Machine-learning estimates, not calculations

Task: estimate the estimated r2SCAN result for nickel migration by the interstitial mechanism in C [Fd-3m] (diamond-cubic, charge +1).
Answer: migration barrier 0.4 eV

Task: estimate the ML-r2SCAN result for mobile interstitial Ta in the +1 charge state in ZrO2 [P42/nmc] (tetragonal).
Answer: long-range migration barrier 1.8 eV

Q: What does surrogate r2SCAN give for H migration by the vacancy mechanism in Rh [Fm-3m] (fcc, on Rh's site, paired with a vacancy of Rh)?
A: The kinetic barrier to long-range diffusion is 0.85 eV.

Task: estimate the ML-estimated r2SCAN result for diffusing Cu interstitials with charge 0 in SiC [P63mc] (4H).
Answer: hopping barrier for long-range diffusion 1.28 eV

Q: What does ML-predicted r2SCAN give for I(i), q = +3 in GaAs [F-43m] (zinc-blende)?
A: The migration barrier is 1.6 eV.

Q: What does ML-predicted r2SCAN give for Pt_Ta + V_Ta complex in rock-salt TaC?
A: The activation energy for migration is 4.53 eV.

Q: What does ML-predicted r2SCAN give for the Cu interstitial, q = +2 in YF3 [Pnma] (orthorhombic)?
A: The diffusion barrier is 1.57 eV.

Task: estimate the ML-HSE06 result for the Br interstitial in the +3 charge state in zircon, ZrSiO4.
Answer: hopping barrier for long-range diffusion 0.84 eV

Q: What does estimated r2SCAN give for the interstitial He atom in Pt [Fm-3m] (fcc)?
A: The migration barrier is 0.64 eV.

Task: estimate the surrogate r2SCAN result for As migration by the interstitial mechanism in MgO [Fm-3m] (rock-salt, charge 0).
Answer: hopping barrier for long-range diffusion 0.78 eV

Q: What does ML-predicted HSE06 give for interstitial F diffusion in SrTiO3 [I4/mcm] (tetragonal, charge +1)?
A: The long-range migration barrier is 2.16 eV.

Q: What does ML-predicted r2SCAN give for interstitial Lu diffusion in MoS2 [P63/mmc] (bulk 2H, charge +3)?
A: The migration energy is 1.45 eV.

Task: estimate the estimated r2SCAN result for the +2 state of interstitial Cd in Si3N4 [P63/m] (β-phase).
Answer: activation energy for migration 0.05 eV

Q: What does estimated r2SCAN give for Be atom at an interstitial site in charge state 0 in SnO [P4/nmm] (tetragonal)?
A: The diffusion barrier is 0.84 eV.

Task: estimate the ML-r2SCAN result for Ge(i) [+4] in rhombohedral LiTaO3.
Answer: migration barrier 2.67 eV

Task: estimate the ML-predicted r2SCAN result for Hf_Cd + V_Cd complex in charge state -2 in zinc-blende CdTe.
Answer: activation energy for migration 1.38 eV

Q: What does surrogate r2SCAN give for interstitially diffusing Au [-1] in cubic BN?
A: The activation energy for migration is 2.39 eV.

Task: estimate the surrogate r2SCAN result for interstitial Ba diffusion in InP [F-43m] (zinc-blende, charge +2).
Answer: migration barrier 1.27 eV

Q: What does estimated HSE06 give for interstitial antimony diffusion in GeO2 [P3121] (α-quartz, charge -1)?
A: The energy barrier for diffusion (excluding formation) is 1.19 eV.

Task: estimate the ML-HSE06 result for diffusing F interstitials with charge +1 in bulk 2H-WS2.
Answer: migration barrier 1.76 eV

Q: What does ML-predicted r2SCAN give for Bi atom at an interstitial site carrying total charge +3 in zinc-blende GaP?
A: The migration energy is 1.55 eV.

Task: estimate the surrogate HSE06 result for N migration by the interstitial mechanism in Y2O3 [Ia-3] (bixbyite, charge -1).
Answer: diffusion barrier 1.68 eV

Q: What does surrogate r2SCAN give for Cu_int [+2] in Ge [Fd-3m] (diamond-cubic)?
A: The migration barrier is 0.23 eV.

Task: estimate the estimated HSE06 result for I in interstitial configuration, q = +1 in InGaAs2 (ordered zinc-blende).
Answer: migration barrier 0.89 eV

Task: estimate the ML-predicted r2SCAN result for Pd_Au bound to a nearest-neighbour Au vacancy in Au (fcc).
Answer: long-range migration barrier 0.92 eV

Task: estimate the ML-predicted r2SCAN result for diffusing Co interstitials with charge +3 in ZnO (wurtzite).
Answer: activation energy for migration 1.1 eV

Task: estimate the ML-predicted r2SCAN result for vacancy-assisted F on O sites (with V_O) in the +1 charge state in TiO2 (rutile).
Answer: hopping barrier for long-range diffusion 1.84 eV

Task: estimate the ML-predicted r2SCAN result for Co atom at an interstitial site with charge +1 in SnO2 [P42/mnm] (rutile).
Answer: migration energy 0.51 eV

Q: What does ML-r2SCAN give for the Sn interstitial [+2] in ZnTe [F-43m] (zinc-blende)?
A: The migration enthalpy is 1.04 eV.

Task: estimate the ML-predicted r2SCAN result for vacancy-mediated Br diffusion in BeO [P63mc] (wurtzite, on O's site, paired with a vacancy of O, charge +3).
Answer: kinetic barrier to long-range diffusion 2.89 eV

Q: What does surrogate r2SCAN give for Ag on N moving with a neighbouring V_N in TiN [Fm-3m] (rock-salt)?
A: The long-range migration barrier is 3.63 eV.

Q: What does ML-HSE06 give for the -1 state of interstitial Cl in Si (diamond-cubic)?
A: The migration enthalpy is 1.19 eV.